Estimates, from a fitted model

# ML-estimated Debye temperature θ_D [kelvin]; ML-estimated shear modulus G [gigapascals]; ML-estimated average volume per atom [Å³]
Ga$_4$CoP$_4$O: 381 45 18.01
La$_2$AlVO$_6$ [#14]: 494 80 11.62
LaB2Pd2C: 375 64 13.36
Ca$_2$Cr$_3$(SbO)$_2$: 294 43 17.33
ErTe2Pb: 165 22 32.5
MnNb$_2$Ni: 333 66 14.82
Ge2RuW: 363 100 14.82
NaZn$_2$As$_2$: 251 22 20.6
Ca3CoMoO6: 460 58 12.21
BaZnCuSb$_2$: 246 28 25.8
BaLiSi2B3Te10: 167 12 29.0
Ca$_3$Ir$_4$Ga$_4$: 253 45 19.25
Cs$_2$CdSn$_2$As$_2$P$_2$: 168 15 31.3
Si$_5$O$_4$ [#87]: 564 48 14.76
Ca$_3$Ni: 239 12 31.8
Li$_2$H$_7$B$_3$S: 350 8 10.25
Sr$_8$Zn$_2$GdN$_8$: 326 36 19.45
PCo$_2$Al: 536 100 11.44
LuRhSb$_5$: 233 40 24.7
Ni$_2$As$_6$Te$_4$O$_{19}$: 311 30 14.62
Cr$_2$O: 537 90 10.61
DyMo4Ge2: 376 90 16.87
Ba$_5$B$_4$Bi$_5$: 157 18 31.6
Dy$_6$Al$_{26}$Tc$_4$Co$_3$: 441 74 17.04
Gd$_5$Ge$_2$N$_4$ [#55]: 338 65 17.78
Ni$_{0.09}$Pd$_{0.91}$Te$_2$: 209 26 23.9
EuTiAg$_{0.9}$Au$_{0.1}$O$_4$: 348 50 13.01
LaRh$_2$Ge$_2$: 314 63 18.39
Pd2NdS4: 282 35 19.34
BaGaSn$_{0.08}$Ge$_{0.92}$ [#191]: 253 33 27.9
Nb$_{1.3}$Mn$_{1.7}$: 400 90 14.29
SrCu$_2$As$_{1.5}$Sb$_{0.5}$: 232 25 19.88